# Properties predicted by machine learning for known or invented materials

[ML-r2SCAN+rVV10] Dy5C2Br9 (P21/c, #14): bulk modulus = 32 GPa
[ML-DFT-r2SCAN] K5Ca2Cr2Br3O10 (P4/mbm): bulk modulus = 31 GPa
[ML-DFT-r2SCAN] CaY2RhPt2Sn3 (Amm2, #38): bulk modulus = 107 GPa
[ML-DFT-r2SCAN] CaPdIn3 (Pnma, #62): bulk modulus = 63 GPa
[ML-r2SCAN+rVV10] Ca2GdW2O8(AsO4) (I41/a, #88): bulk modulus = 113 GPa
[ML-DFT-r2SCAN] YRh3 (P63/mmc, #194): bulk modulus = 182 GPa
[ML-r2SCAN+rVV10] Zn3Co2Cu6Sb6Rh (I212121): bulk modulus = 110 GPa
[ML-DFT-r2SCAN] FeNi2Ti2 (R-3m, #166): bulk modulus = 162 GPa
[ML-DFT-r2SCAN] YFeMnC (Pmc21, #26): bulk modulus = 102 GPa
[ML-DFT-r2SCAN] Ni7Co4Ga (C2/m, #12): bulk modulus = 211 GPa
[ML-DFT-r2SCAN] Ti8SnC3SO3 (Fmm2, #42): bulk modulus = 178 GPa
[ML-DFT-r2SCAN] Ga2Hg2I7Br (I41cd): bulk modulus = 8 GPa
[ML-DFT-r2SCAN] Pt8As (I4/mmm): bulk modulus = 249 GPa
[ML-DFT-r2SCAN] Mn4In3Co8SnC4 (P4/mmm, #123): bulk modulus = 162 GPa
[ML-DFT-r2SCAN] Li2AgBi (F-43m, #216): bulk modulus = 44 GPa
[ML-DFT-r2SCAN] Cd3ZnSe4 (P-43m): bulk modulus = 54 GPa